Estimates from a network trained on simulations for known or invented materials (not simulated directly):

ML-r2SCAN with HSE06's shift run on Ag0.72Zr0.19Sb0.09 metallic glass (remark: a learned potential made the glass; this method failed a lab check) finished: estimated Tauc gap = 2.21 eV
ML-r2SCAN with HSE06's shift run on amorphous Zr46Hf35Ti19 oxynitride with 15% N (remark: a learned potential made the glass; this method failed a lab check) finished: estimated Tauc gap = 3.61 eV
ML-r2SCAN with HSE06's shift run on a-Sr0.94B0.06Ox (remark: a learned potential made the glass; this method failed a lab check) finished: estimated Tauc gap = 3.68 eV
ML-r2SCAN with HSE06's shift run on a-Ge0.47As0.28Te0.19Se0.06 (remark: a learned potential made the glass; this method failed a lab check) finished: estimated Tauc gap = 0.40 eV
ML-r2SCAN with HSE06's shift run on amorphous As48B34Al18 oxide (remark: a learned potential made the glass; this method failed a lab check) finished: estimated Tauc gap = 5.25 eV
ML-r2SCAN with HSE06's shift run on a-Bi0.6Hf0.21Nb0.19Ox (remark: a learned potential made the glass; this method failed a lab check) finished: estimated Tauc gap = 3.55 eV
ML-r2SCAN with HSE06's shift run on a-Y0.75Pb0.25Ox (remark: a learned potential made the glass; this method failed a lab check) finished: estimated Tauc gap = 3.24 eV
ML-r2SCAN with HSE06's shift run on a-Sb0.73Te0.27 (remark: a learned potential made the glass; this method failed a lab check) finished: estimated Tauc gap = 0.27 eV
ML-r2SCAN with HSE06's shift run on a-Si0.5Al0.31Ca0.19Ox (remark: a learned potential made the glass; this method failed a lab check) finished: estimated Tauc gap = 6.56 eV
ML-r2SCAN with HSE06's shift run on a-Te0.45S0.4Si0.15 (remark: a learned potential made the glass; this method failed a lab check) finished: estimated Tauc gap = 0.78 eV
ML-r2SCAN with HSE06's shift run on a-Si0.35B0.32Ti0.21W0.12Ox (remark: a learned potential made the glass; this method failed a lab check) finished: estimated Tauc gap = 4.56 eV
ML-r2SCAN with HSE06's shift run on amorphous Si68N25Ba7 oxynitride with 12% N (remark: a learned potential made the glass; this method failed a lab check) finished: estimated Tauc gap = 5.08 eV
ML-r2SCAN with HSE06's shift run on amorphous Si79Ni21 oxynitride with 50% N (remark: a learned potential made the glass; this method failed a lab check) finished: estimated Tauc gap = 3.99 eV
ML-r2SCAN with HSE06's shift run on amorphous silicon barium oxynitride (Si0.81Ba0.19O1.316N0.329) (remark: a learned potential made the glass; this method failed a lab check) finished: estimated Tauc gap = 5.45 eV
ML-r2SCAN with HSE06's shift run on a-Se0.54Sb0.39Sn0.07 (remark: a learned potential made the glass; this method failed a lab check) finished: estimated Tauc gap = 1.02 eV
ML-r2SCAN with HSE06's shift run on amorphous Si59La24Fe12P5 oxide (remark: a learned potential made the glass; this method failed a lab check) finished: estimated Tauc gap = 5.29 eV